# Predictions of a model fitted to DFT (not calculations)

When the (11-20) AgPO₃ surface (R-3c) is calculated with ML-DFT (r2SCAN), the ionization potential is 6.67 eV.

We ran ML-r2SCAN+rVV10 on RbMgBr3 (P63/mmc) and found that its estimated band gap is 4.69 eV.